Machine-learning estimates, not calculations

Crystal  Symmetry  System  Theory  Remark  Result
diamond cubic silicon  Fd-3m  pair made of substitutional palladium and an interstitial vanadium atom  estimated HSE06 hybrid DFT  -  binding energy (Pd_Si′ + vanadium_i^× ⇌ (Pd_Si–vanadium_i)′, positive if bound) 1.51 eV
ordered Hf0.5Zr0.5O2  Pc  B_Hf-Si_Hf, compositionally ordered alloy  ML-estimated HSE06 hybrid DFT  -  binding energy (Fermi level at the host's own trapped hole's level, positive if bound) 0.87 eV
monoclinic ZrO2  P21/c  Ta on Zr's site next to W on Zr's site  surrogate HSE06 hybrid DFT  shallow levels aren't counted  ε(1-/2-) − Ev 5.21 eV
monoclinic HfO2  P21/c  Br on O's site next to I on O's site  surrogate HSE06 hybrid DFT  -  binding energy (Br_O^••• + I_O^••••• ⇌ (Br_O–I_O)^••••••••, positive if bound) -1.49 eV